Estimates, from a fitted model

Columns: ML-estimated workfunction [electronvolts]; ML-estimated fusion temperature [kelvin]; ML-estimated enthalpy of formation [eV/atom]
YbP2 | 4.14, 1635, -1.07
Zn11P10 | 4.90, 1187, -0.31
FeBi2Te4 | 4.61, 875, -0.18
MnSnS2 (space group Pnma) | 4.36, 1217, -0.71
P0.98Sb0.02 | 4.42, 859, -0.01
CoInCO | 3.81, 1445, -0.59
Ga7Pd3 (space group Cmcm) | 4.37, 826, -0.46
V2Ni2O6.7S0.3 | 5.35, 1575, -1.98
Al6Tb (space group Pm-3m) | 4.13, 1358, -0.28
Fe12Nd2As7 | 3.84, 1412, -0.41
ZnSi | 4.47, 777, 0.01
Ce2C | 1.88, 1582, -0.36
Ga39Na7 | 3.81, 571, -0.11
As2Te2S | 5.09, 682, -0.10
Cu0.9Ni0.1 | 4.65, 1261, -0.01
Cr1.98S0.66Se2.34 | 5.14, 1375, -0.75
La0.32Sr0.68B6 | 2.54, 2764, -0.46
ZrGe6 | 4.60, 959, -0.26
ScTe2 | 5.10, 1555, -1.12
PdBiCa (space group F-43m) | 3.65, 1294, -0.80
Mo2LiMg4N7 | 4.50, 1691, -0.85
GeH10N4F4.8Cl1.2 | 5.46, 364, -0.96
CuFe3 | 4.37, 1343, 0.08
Nb2GeTe4 | 4.48, 1357, -0.55